Machine-learning estimates, not calculations

## m-HfO2, N_i-Te_O
surrogate HSE results
remark: shallow levels aren't counted
(1-/1+) level's depth below the conduction band minimum: 2.85 eV